Properties predicted by machine learning for known or invented materials (not simulated directly):

We ran ML-r2SCAN on NbRuGa6 (P4/mmm) and found that its imaginary part of the interband dielectric function at 5 eV is 15.6.
When V4NiC2Bi (P-6m2) is calculated with ML-r2SCAN, the imaginary part of the interband dielectric function at 5 eV is 11.9.